Formula  Space group  Functional  ωp,min [eV]
La3Pt4Si4  C2/m  ML-DFT-r2SCAN  2.51
TaSbS₄  P2/m, #10  ML-r²SCAN+rVV10  0.50
La₂Au₄ZnSn₃  P-4m2, #115  ML-DFT-r2SCAN  3.82
Sr2RuAu3Al4  P-4m2  ML-DFT-r2SCAN  2.52
Ti₈Bi₄CO₃  P-3m1, #164  ML-DFT-r2SCAN  2.02
NaEu₃Fe₄O₁₂  P-1, #2  ML-DFT-r2SCAN  0.67
Y₃PtAl₅  P-62m, #189  ML-DFT-r2SCAN  2.72
Y2Au  P-62m  ML-DFT-r2SCAN  1.65
Ru₂FeMn  P2/m, #10  ML-DFT-r2SCAN  2.85
MgCoSn  P4/nmm  ML-DFT-r2SCAN  2.67
La3Ir3Ga8  Immm  ML-DFT-r2SCAN  2.17
SrPd₄GaSn₂  R-3m, #166  ML-DFT-r2SCAN  3.32
LaNi₃IrAl  P2/m, #10  ML-DFT-r2SCAN  2.92
Tc₃Co₃Al₂  Immm, #71  ML-DFT-r2SCAN  2.41
Tl₄GeAs₂S  P2/m, #10  ML-DFT-r2SCAN  1.15
Y₃Ni  Pnma, #62  ML-DFT-r2SCAN  1.53
HfNAl  Imma, #74  ML-DFT-r2SCAN  3.05
Y₄Zn₂InIr  P2/m, #10  ML-DFT-r2SCAN  2.92
Ca₄FNb  C2/c, #15  ML-DFT-r2SCAN  1.20
Li₄NiIrGa₂  P-6m2, #187  ML-DFT-r2SCAN  3.44
Cu₃Ag₄Li  I4/mmm, #139  ML-DFT-r2SCAN  7.91
La₃Cu₂Zn₉  P-1, #2  ML-DFT-r2SCAN  2.72
TiNbAl2V3Te13  P-1  ML-r²SCAN+rVV10  0.55
Cd₂Ga₃SnBi₄  P-4m2, #115  ML-r²SCAN+rVV10  2.90
BaNi₇Ge₇Pt₄W₄  Pmmm, #47  ML-DFT-r2SCAN  1.23
Y2Mn3Ni3Sn4Pt2  P-4m2  ML-DFT-r2SCAN  2.79
Pd₈In₂Se  Immm, #71  ML-DFT-r2SCAN  3.34
Sr2InZn3  Fmmm  ML-DFT-r2SCAN  3.72
VCu₃SiNi₂₉  P2₁, #4  ML-DFT-r2SCAN  3.04
MoSn₃Au₁₂  P4/mmm, #123  ML-DFT-r2SCAN  4.35
BaCu₄Ge₂  I4/mcm, #140  ML-DFT-r2SCAN  3.97
MgSb₂  I4/mmm, #139  ML-r²SCAN+rVV10  4.36